Crystal & Space group & Case & Theory & Result \\
\hline
Co4SbAs3 & Pm & (001) surface & ML-RPBE & RPBE adsorption energy of N 0.81 eV \\
PdAg₃Zn₄ & No. 53 & (100) slab & ML-RPBE & RPBE adsorption energy of H 0.19 eV \\
Ag₂InBSe₄ & No. 82 & (110) slab & ML-r²SCAN & adsorption energy E_ads of H at the r2SCAN level 0.21 eV \\
Ti₅CuSn₂ & No. 140 & (100) slab & ML-r²SCAN & adsorption energy E_ads of S at the r2SCAN level -3.83 eV \\